Estimated by a model fitted to DFT

compound; symmetry; case; functional; migration barrier [eV]
AlN; #186; aluminum-vacancy-assisted migration of aluminum-site rhenium, wurtzite, singly positive; surrogate r²SCAN; 3.22
BAs; #216; palladium interstitial migration, zinc-blende, doubly positive; ML-HSE06; 1.66
YF3; #62; tungsten interstitial migration, orthorhombic, net charge +6; ML-r²SCAN; 2.65
La2O3; P-3m1; Nb migration by the interstitial mechanism, hexagonal, charge +2; ML-r²SCAN; 1.9
GaSb; F-43m; Ca migration by the interstitial mechanism, zinc-blende, charge +2; ML-estimated r²SCAN; 1.3
Ge; #227; germanium-vacancy-assisted migration of germanium-site iodine, diamond-cubic, singly positive; surrogate HSE06; 1.54
Si; #227; titanium interstitial migration, diamond-cubic, doubly positive; estimated HSE06; 1.49
HfO2; #14; ruthenium interstitial migration, monoclinic, net charge +4; surrogate HSE06; 3.27